Machine-learning estimates (not calculations).

Q: What does ML-DFT-r2SCAN give for a (101̄3)-oriented surface of trigonal ordered Ge₀.₅Si₀.₅C (P3m1, trigonal)?
A: The surface energy per unit area is 2.8 J/m².

Q: What does ML-DFT-r2SCAN give for the (10-11) surface of Mn3Cu5N (P-6m2)?
A: The surface energy per unit area is 1.6 J/m².

Task: estimate the ML-DFT-r2SCAN result for a (001)-oriented surface of monoclinic lead titanium oxide Pb₂Ti₃O₈ (C2/m, monoclinic).
Answer: surface energy per unit area 0.3 J/m²

Task: estimate the ML-r²SCAN+rVV10 result for the (310) surface of Ba2Sc4In3Ir2 (Cccm).
Answer: surface energy per unit area 1.0 J/m²

Task: estimate the ML-r²SCAN+rVV10 result for a (001)-oriented surface of monoclinic Cd₂LuS₆YZn (Pm, monoclinic).
Answer: surface energy per unit area 0.6 J/m²

Q: What does ML-DFT-r2SCAN give for a (010)-oriented surface of orthorhombic Sc₆ZnAl₅ intermetallic (Cmmm, orthorhombic)?
A: The surface energy per unit area is 1.4 J/m².

Q: What does ML-DFT-r2SCAN give for a (100)-oriented surface of orthorhombic magnesium tin oxide MgSn₂O₃ (Pnma, orthorhombic)?
A: The surface energy per unit area is 0.3 J/m².

Q: What does ML-DFT-r2SCAN give for the (211) surface of Pd2Cu3Au (P4/mmm)?
A: The surface energy per unit area is 1.6 J/m².

Q: What does ML-DFT-r2SCAN give for a (100)-oriented surface of orthorhombic GeS₂Sc₃ (Immm, orthorhombic)?
A: The surface energy per unit area is 0.8 J/m².

Task: estimate the ML-DFT-r2SCAN result for a (100)-oriented surface of tetragonal molybdenum manganese boride Mo₂MnB₂ (P4/mbm, tetragonal).
Answer: surface energy per unit area 3.3 J/m²

Task: estimate the ML-DFT-r2SCAN result for a (010)-oriented surface of orthorhombic LiY₂CsTc intermetallic (Pmma, orthorhombic).
Answer: surface energy per unit area 0.2 J/m²

Q: What does ML-DFT-r2SCAN give for a (023)-oriented surface of pseudobrookite-type Ga₂O₅Ti?
A: The surface energy per unit area is 1.0 J/m².

Q: What does ML-r²SCAN+rVV10 give for a (0001)-oriented surface of rhombohedral ordered BiSbTe₁.₅Se₁.₅ (R3m, rhombohedral)?
A: The surface energy per unit area is 0.2 J/m².

Task: estimate the ML-r²SCAN+rVV10 result for a (021)-oriented surface of monoclinic indium thallium sulfide InTlS₃ (Cc, monoclinic).
Answer: surface energy per unit area 0.4 J/m²

Q: What does ML-DFT-r2SCAN give for the (103) surface of TiNiRhPd (Pmmm)?
A: The surface energy per unit area is 2.3 J/m².

Task: estimate the ML-DFT-r2SCAN result for a (312̄)-oriented surface of monoclinic barium bromate (C2/c, monoclinic).
Answer: surface energy per unit area 0.2 J/m²

Task: estimate the ML-DFT-r2SCAN result for a (202̄5)-oriented surface of rhombohedral niobium carbide Nb₃C (R3̄m, rhombohedral).
Answer: surface energy per unit area 2.5 J/m²

Task: estimate the ML-DFT-r2SCAN result for the (10-10) surface of TaMnSi (P-62m).
Answer: surface energy per unit area 2.7 J/m²

Q: What does ML-DFT-r2SCAN give for a (001)-oriented surface of tetragonal titanium zinc germanide TiZnGe (P4/nmm, tetragonal)?
A: The surface energy per unit area is 1.0 J/m².

Task: estimate the ML-DFT-r2SCAN result for a (100)-oriented surface of orthorhombic PtPd₂Al₆ intermetallic (Immm, orthorhombic).
Answer: surface energy per unit area 1.4 J/m²

Task: estimate the ML-DFT-r2SCAN result for the (0001) surface of NdCo4B (P6/mmm).
Answer: surface energy per unit area 2.0 J/m²

Task: estimate the ML-DFT-r2SCAN result for the (105) surface of Sc2BaO2 (I4/mmm).
Answer: surface energy per unit area 0.7 J/m²

Q: What does ML-r²SCAN+U+rVV10 give for the (100) surface of CuFe2SiC2O4F12 (C2/c)?
A: The surface energy per unit area is 0.5 J/m².

Task: estimate the ML-r²SCAN+rVV10 result for a (211)-oriented surface of tetragonal cesium palladium iodide Cs₄PdI₆ (P4/mnc, tetragonal).
Answer: surface energy per unit area 0.2 J/m²